Learned estimates of DFT results for real and hypothetical materials (not simulated directly):

ML-r2SCAN+U run on Zr3GdF15 in P31m, T = 300 K finished: heat-capacity-weighted anharmonic linewidth (% of frequency) = 6.56
ML-r2SCAN run on GaTeF5 in C2/c finished: r2SCAN band gap before spin-orbit correction = 3.14 eV
ML-r2SCAN run on AsH4PO4F6 in C2/c finished: r2SCAN band gap before spin-orbit correction = 6.03 eV
ML-r2SCAN run on CaY2Au in P4/mmm finished: smallest principal Drude plasma energy ħω_p = 2.53 eV